Output of a DFT surrogate for possibly hypothetical materials:

Formula	Symmetry	System	Functional	Remark	Result
La3ScTe6	Cmcm	-	ML-HSE06	-	estimated band gap E_g 0.97 eV
V5Mo6Al	Cmmm	(010) surface	ML-r²SCAN+rVV10	-	work function φ 4.78 eV
Li3GaP2	Cmce	-	ML-r2SCAN	without LO-TO splitting	highest-frequency Γ mode without LO–TO splitting 444 cm-1
Mg5Ag2Sb4	I-4	magnesium hopping between interstitial positions, ion charge: 2, path: the easiest	ML-HSE06 on a learned potential's paths	-	migration barrier 0.63 eV
Na2HfTe3	C2/m	-	ML-r²SCAN+D4	-	Tr(κ_L)/3 of the isotopically pure material at 300 K (BTE, r2SCAN functional) 1.15 W m-1 K-1
Sr8Cd7BeS16	P-1	-	ML-r2SCAN	-	bulk modulus K 49.9 GPa
NiAg2Al5	I4/mmm	-	ML-r2SCAN	-	estimated band gap E_g 0.00 eV
Fm-3m Mg2Si(110) on Imma Zn2SnO4(001) [spinel (100)]	-	-	ML-r²SCAN+rVV10	this method failed a lab check	separation work 2.03 J/m2
film of ZnTiO3(0001) [R-3] on BP(110) [F-43m]	-	-	ML-r²SCAN+rVV10 with HSE06 band edges	-	valence band offset (ZnTiO3 relative to BP) -1.48 eV
Mg5HgO6	C2/m	for T = 300 K	ML-r2SCAN	-	isotope-pure lattice thermal conductivity (LTC) 5.8 W m-1 K-1
AgZnGaO3	P4mm	temperature: 300	ML-r²SCAN+rVV10	-	Tr(κ_L)/3 of the isotopically pure material at 300 K (BTE, r2SCAN functional) 10.6 W m-1 K-1
ZrSi(010) [Cmcm]/HfS3(001) [P21/m]	-	-	ML-r²SCAN+rVV10 with HSE06 band edges	this method failed a lab check	Schottky barrier to the conduction band 0.24 eV
C10H14CoN4O8	P-1	-	ML-r²SCAN+rVV10	-	m_h 19.6 m_0
Sc0.5Si0.5O1.5N0.17/Si interface	-	-	ML-r²SCAN with hybrid band edges	a learned potential made the glass; this method failed a lab check	conduction band offset (Sc0.5Si0.5O1.5N0.17 relative to Si) 1.94 eV
P42/mnm TiO2(100) on Fm-3m MgSe(100)	-	-	ML-r²SCAN+rVV10 with HSE06 band edges	-	valence band offset (TiO2 relative to MgSe) -2.60 eV
F-terminated diamond(111) contacted by PdSb	-	-	ML-r²SCAN with HSE06 band edges	this method failed a lab check	Schottky barrier to the conduction band 1.07 eV
Ag2CdSiTe4	I-42m	-	ML-r²SCAN+rVV10	-	bulk modulus K 47.4 GPa
Sr0.6Sn0.4O1.4/GaN interface	-	-	ML-r²SCAN with hybrid band edges	a learned potential made the glass; this method failed a lab check	conduction band offset (Sr0.6Sn0.4O1.4 relative to GaN) 0.24 eV
BaF2	Fm-3m	-	ML-r2SCAN	-	α_V/3 at 300 K 17.9 ppm/°C
Re	P63/mmc	dilute Mn solute	ML-r2SCAN	-	enthalpy of solution from the pure element 0.22 eV
AlSb(001) contacted by NbSi2	-	-	ML-r2SCAN	-	energy per unit interface area 1.61 J/m2
Bi3Ta/HfO2	-	-	ML-r2SCAN	a learned potential made the glass; this method failed a lab check	EWF 4.35 eV
AgGaO2	R-3m	oxygen-site vacancy (VO)	ML-HSE06	further charges may be stable	E(0/+) - E_VBM 1.33 eV
LaRhAs	I41md	(114)-oriented surface	ML-r2SCAN	-	work function φ 3.50 eV
BaMg2FeH8	P-3m1	(10-10) surface, from the bulk band edges	ML-HSE06	-	valence band maximum below the vacuum level 5.05 eV
Hf6AsSeS6	P-6	-	ML-r2SCAN	-	bulk modulus K 100 GPa
WSi2(110)/single-layer BiOI	-	-	ML-r²SCAN+rVV10 with HSE06 band edges	this method failed a lab check	Schottky barrier to the conduction band -0.58 eV
Fe(110) on Sc2Si2O7(111) (thortveitite structure)	-	-	ML-r²SCAN+rVV10 with HSE06 band edges	-	Schottky barrier to the conduction band 2.05 eV
Fr2PoH4Cl2	I4/mmm	-	ML-r²SCAN+rVV10	-	effective mass of electrons 0.53 m_0
AgGeAsS3	Cc	(010)-oriented surface	ML-r2SCAN	-	valence band maximum below the vacuum level 5.60 eV
AgTaO3/Ba0.5Pb0.5SnO3 on LaScO3(001)	-	-	an ML model of a dielectric-dependent hybrid + SOC	this method failed a lab check	valence band offset (AgTaO3 relative to Ba0.5Pb0.5SnO3) 0.52 eV
B-terminated aluminium diboride-structured AlB2(10−14)–Ru(0001) interface	-	-	ML-r²SCAN+rVV10	this method failed a lab check	ideal work of separation (W_sep) 4.11 J/m2